crystal & theory & specific interfacial energy [J/m²] \\
\hline
Mg2La on GaSb(110) & ML-r²SCAN & -1.17 \\